crystal; symmetry; method; valence-band spin-splitting constant [eV Å]
Li(BrO2)F2; Cmcm; ML-r²SCAN with spin–orbit coupling; 0.000